film of LaH2 on ZnO(000-1) by ML-r2SCAN with HSE06 band edges (remark: this method failed a lab check) → electron barrier 0.03 eV
Cs3La2SmTa2S11 in Cm by ML-r2SCAN+rVV10 → mean electron effective mass 0.91 electron masses